formula; symmetry; case; theory; result
Pt5P2; C2/c; -; ML-r2SCAN meta-GGA; electrical resistivity times electron mean free path (ρ·λ) for transport along the best axis 16.7 ×10⁻¹⁶ Ω m²
orthorhombic Bi1 In6 Mg5; Immm; -; ML-r2SCAN meta-GGA; 66 component of the elastic stiffness tensor in Voigt notation 12.9 GPa
junction between In0.25Al0.0625Ga0.6875Sb and Zn0.9375Hg0.0625Te grown on ZnTe(110); -; -; ML-HSE06 + spin-orbit coupling; predicted band gap E_g of Hg0.0625Zn0.9375Te 1.80 eV
tetragonal Ca1 O2; P4/mbm; at T = 300 K; ML-r2SCAN meta-GGA; volumetric heat capacity at constant volume 2.69 MJ/(m³ K)
VRuTe4; Cmmm; -; ML-r2SCAN meta-GGA; 66 component of the elastic stiffness tensor in Voigt notation 16.5 GPa
Ca2ZrSn2O8; C2; -; ML-r2SCAN meta-GGA; cohesive energy 5.75 eV/atom
triclinic C11H9CuIN3O; P-1; -; ML-r2SCAN+rVV10; d(log moment)/d(log volume) 0.03
Sr2MnO4; I4/mmm; (111) surface; ML-r2SCAN+U; mean tensile surface stress (τ_11 + τ_22)/2 0.44 N/m
orthorhombic O8 Rb1 Ta1 V2; Ima2; neutral Rb vacancy, Rb-rich growth conditions; ML-r2SCAN meta-GGA; formation energy before geometry optimization 6.4 eV
orthorhombic Co2 Fe3 Rh1; Cmm2; -; ML-r2SCAN meta-GGA; ρλ along the worst axis 12.1 ×10⁻¹⁶ Ω m²
tetragonal Ba5 S2 Sb2; P4/mmm; -; ML-r2SCAN+rVV10; K/μ 2.20
orthorhombic Ir1 Rh5 Zr2; Amm2; -; ML-r2SCAN meta-GGA; imaginary part of the interband dielectric function at 2 eV 21.6
triclinic Ba2 C2 Fe1 O6; P-1; at T = 300 K; ML-r2SCAN+U; phonon thermal conductivity 1.70 W m⁻¹ K⁻¹
monoclinic Mo2 O10 Ra1 V2; C2/c; -; ML-r2SCAN+U; separation between the lowest conduction band and the next one of the same spin 0.02 eV
Rb2PdBr3F; Amm2; -; ML-r2SCAN meta-GGA; phonon contribution to the static permittivity 2.16
Pd4CuAl; C2/m; -; ML-r2SCAN meta-GGA; solar absorptance α_s (opaque) 33.1 %